Surrogate-model predictions for materials that may not exist (not calculations).

When the (10-10) face of Mo2Sc in P63/mmc is calculated with ML-RPBE, the Ead of C using RPBE is 0.72 eV.